{"formula": "niobium silicon germanium oxide glass (Si/(Nb+Si+Ge) = 0.26, Ge/(Nb+Si+Ge) = 0.07)", "xc": "ML-r2SCAN with HSE06's shift", "remark": "a learned potential made the glass; this method failed a lab check", "predicted Tauc band gap [eV]": 4.36}
{"formula": "ThIr5(10-10) [P6/mmm] on La2O3(0001) [P-3m1]", "xc": "ML-r2SCAN+rVV10 with HSE06 band edges", "remark": "this method failed a lab check", "n-type Schottky barrier [eV]": 2.10}